Estimates for ideal, clean interfaces

ScNbO4(010) with a Pd2Si(10-10) overlayer by ML-predicted r²SCAN+rVV10 (remark: this method failed a lab check: work of separation) => work of separation W_sep 0.81 J m-2
Pm-3m ScAl3(111) on R-3 CaSnF6(01-12) by ML-predicted r²SCAN+rVV10 (remark: this method failed a lab check: work of separation) => work of separation W_sep 0.81 J m-2
TiGe2(111) with an InTe(111) overlayer by ML-predicted r²SCAN+rVV10 => work of separation W_sep 0.98 J m-2
Ca4P2O(101) with a CuAl2(110) overlayer by ML-predicted r²SCAN+rVV10 (remark: this method failed a lab check: work of separation) => work of separation W_sep 1.4 J m-2
Ca4Sb2O(001) with a MnPt(101) overlayer by ML-predicted r²SCAN+rVV10 (remark: this method failed a lab check: work of separation) => work of separation W_sep 1.34 J m-2
CoGa(111) with a Pt(100) overlayer by ML-predicted r²SCAN+rVV10 => work of separation W_sep 4.44 J m-2
Cr(110) on YB-ended YB2(11−21) (aluminium diboride structure) by ML-predicted r²SCAN+rVV10 (remark: this method has passed no lab check, and failed one on pairs that react) => work of separation W_sep 4.05 J m-2
Cu3Au(111)/VN(001) interface by ML-predicted r²SCAN+rVV10 (remark: this method has passed no lab check, and failed one on pairs that react) => work of separation W_sep 1.66 J m-2
P21/m Ta2Se3(10-1) on Pm-3m ThTe(110) by ML-predicted r²SCAN+rVV10 => work of separation W_sep 1.22 J m-2
Pm-3m PdCu3(110) on R-3m GeSb2Te4(0001) by ML-predicted r²SCAN+rVV10 (remark: this method failed a lab check: work of separation) => work of separation W_sep 1.59 J m-2
ScN(100) with a NbC(100) overlayer by ML-predicted r²SCAN+rVV10 (remark: this method failed a lab check: work of separation) => work of separation W_sep 3.29 J m-2
GeSb2Te4(0001) with a LaNi2(111) overlayer by ML-predicted r²SCAN+rVV10 (remark: this method failed a lab check: work of separation) => work of separation W_sep 1.65 J m-2